Values estimated by a neural network (not first-principles results)

Calculations on the CuPt2Zr2YSb4 (010) surface [Cc, #9] with ML-r2SCAN meta-GGA yield an ionisation energy of 4.20 eV. Calculations on the NbAlLaKO6 (110) surface [F-43m, #216] with ML-r2SCAN meta-GGA yield an ionisation energy of 6.36 eV. Calculations on the ScYH4Se4Br2 (010) surface [P21/c, #14] with ML-r2SCAN meta-GGA yield an ionisation energy of 6.30 eV. With ML-r2SCAN meta-GGA, we obtain for the Ba2BAs2Cl (0001) surface [R-3m, #166] an ionisation energy of 4.64 eV.